Surrogate-model predictions

Q: What does ML-predicted HSE06 hybrid DFT give for Mo on La's site next to interstitial Li in rhombohedral LaAlO3 (R-3c) (remark: shallow levels aren't counted)?
A: The trap level E$_{t}$ − E$_{v}$ (0/1-) is 4.67 eV.

Task: estimate the ML-HSE06 hybrid DFT result for a nearest-neighbor v$_{Hf}$–Ag$_{Hf}$ pair in m-hafnia.
Answer: binding energy E$_{b}$ for (Ag$_{Hf}$-v$_{Hf}$)[6-] from Ag$_{Hf}$[2-] + v$_{Hf}$[4-] (positive = bound) -0.66 eV

Task: estimate the ML-estimated HSE06 hybrid DFT result for a nearest-neighbor Zn$_{Si}$–C$_{Si}$ pair in quartz (silicon dioxide) (P3$_{2}$21).
Answer: binding energy E$_{b}$ for neutral defects (positive = bound) 1.32 eV

Task: estimate the estimated r2SCAN meta-GGA result for Si-vacancy-assisted migration of Si-site C in fluorite-type cobalt disilicide (Fm$\bar{3}$m).
Answer: migration barrier 1.69 eV